Properties predicted by machine learning for materials that may not exist (not first-principles results):

When Fm-3m ScAs(100) on P63mc AlN(11-20), fit 4 is calculated with ML-r2SCAN+rVV10 with HSE06 band edges (remark: this method failed a lab check), the hole barrier is 2.97 eV.